Properties predicted by machine learning for known or invented materials

compound & symmetry & system & method & ionization energy [eV] \\
\hline
Sc$_{2}$O$_{3}$(100) slab & C2/c & from the bulk band edges & ML-DFT-HSE06 & 7.34 \\
Ca$_{5}$B$_{4}$O$_{10}$F$_{2}$(10$\bar{1}$) slab & C2/c & from the bulk band edges & ML-DFT-r2SCAN & 5.84 \\